At the ML-r2SCAN level, Sc3Mn2Zn6Pt (Immm) shows a r.m.s. Fermi speed of 2.73 ×10⁵ m/s.

According to ML-r2SCAN, ErAg2Ge2 (I4/mmm) has a r.m.s. Fermi speed of 8.6 ×10⁵ m/s.